Surrogate-model predictions

Calculations on a film of RuGa₂(010) on MgI₂(0001) with ML-predicted r2SCAN+rVV10 yield a work of separation per unit area of 0.27 J/m².
Calculations on Pm-3m TbHg(111) on Fd-3m YRh2(111) with ML-predicted r2SCAN+rVV10 yield a work of separation per unit area of 3.89 J/m².
Calculations on a film of Hf₂S(101̄0) on NiAl(110) with ML-predicted r2SCAN+rVV10 yield a work of separation per unit area of 2.46 J/m².
With ML-predicted r2SCAN+rVV10, we obtain for a film of Ni₃Si(100) on Cu₃NbSe₄(100) (remark: this method failed a lab check: work of separation) a work of separation per unit area of 2.03 J/m².
Calculations on a film of TaSe₃(101̄) on Ni(111) with ML-predicted r2SCAN+rVV10 yield a work of separation per unit area of 1.28 J/m².
With ML-predicted r2SCAN+rVV10, we obtain for a film of trigonal SiO₂(101̄1) on CaMg₂Sb₂(0001) a work of separation per unit area of 1.83 J/m².
Calculations on a film of Pt₃Ge₂(100) on Ag(100) with ML-predicted r2SCAN+rVV10 yield a work of separation per unit area of 2.41 J/m².
Calculations on a film of MgPd(111) on Mg₂Ge(111) with ML-predicted r2SCAN+rVV10 (remark: this method failed a lab check: work of separation) yield a work of separation per unit area of 2.51 J/m².